{"formula": "SrBaGdBiO₆", "sg": "P1̄", "xc": "ML-r2SCAN shifted to the HSE06 gap", "static index of refraction (electronic only)": 2.0}
{"formula": "Sn₂Pt₄GaGe₃", "sg": "P4̄m2", "xc": "ML-DFT (r2SCAN)", "mean sound speed [km s⁻¹]": 1.9}
{"formula": "ZrGa4SnAs2S14", "sg": "P21", "xc": "ML-r2SCAN+rVV10 and r2SCAN", "largest squared thickness coupling factor [%]": 1.1}
{"formula": "Ca₃YZn₂Ga₃Pt", "sg": "I4/mmm", "xc": "ML-DFT (r2SCAN)", "universal anisotropy": 0.7}
{"formula": "Sr₃AgHoO₆", "sg": "R3̄c", "xc": "ML-r2SCAN shifted to the HSE06 gap", "index of refraction at 589 nm": 2.3}
{"formula": "Lu₂Cu₂O₅", "sg": "C2/m", "xc": "ML-DFT (r2SCAN)", "universal anisotropy": 3}
{"formula": "V2SnN", "sg": "Cccm", "xc": "ML-r2SCAN+rVV10", "single-crystal elastic constant C66 [GPa]": 66}
{"formula": "SrPd2Ge", "sg": "Cm", "xc": "ML-DFT (r2SCAN)", "ε2^inter(1.25 eV)": 18}
{"formula": "CaSn2Sb2", "sg": "R-3m", "xc": "ML-r2SCAN+rVV10", "single-crystal elastic constant C11 [GPa]": 89}
{"formula": "Sr₉Ni₇O₂₁", "sg": "R3̄c", "xc": "ML-r2SCAN+U", "ferromagnetic stabilization energy relative to the lowest competing magnetic order [meV per magnetic atom]": -2}
{"formula": "C₁₅H₂₄Cl₂O₄", "sg": "P1", "xc": "ML-r2SCAN+rVV10", "CB1–CB2 separation [eV]": 0.3}
{"formula": "In₈Al₂₃BiP₃₂", "sg": "P4̄2m", "case": "Ti substituting for Bi (TiBi), in the growth regime where the defect forms most readily", "xc": "ML-r2SCAN+rVV10 with HSE06 band edges", "remark": "further charges may be stable", "charge-state 0 formation energy (EF at the VB maximum) [eV]": 1.3}
{"formula": "Cs2TeSe3", "sg": "P21/c", "xc": "ML-r2SCAN+rVV10", "F_vib(298 K) [meV per atom]": -82}
{"formula": "La5ZnCoRu", "sg": "I-42m", "xc": "ML-DFT (r2SCAN)", "ε2^inter(0.5 eV)": 90}
{"formula": "MgGa₇", "sg": "Fm3̄m", "xc": "ML-DFT (r2SCAN)", "mean sound speed [km s⁻¹]": 1.4}
{"formula": "Sc₁₂AgAu₃", "sg": "P4/mmm", "xc": "ML-DFT (r2SCAN)", "minimum plasma frequency [eV]": 1.3}